Estimates for ideal, clean interfaces

[ML-r²SCAN+rVV10] Pm-3m ScPt(111) on P63/mmc Er(0001): work of separation W_sep = 3.27 J m-2
[ML-r²SCAN+rVV10] tetragonal ditantalum silicide (101)/hexagonal Zr5Al3C(10-11) stack: work of separation W_sep = 4.05 J m-2